Machine-learning estimates, not calculations

formula  case  theory  remark  ε(+1/0) referenced to the valence band edge [eV]
monoclinic HfO2  Sc_Hf-N_i complex  surrogate HSE06  shallow levels aren't counted  2.31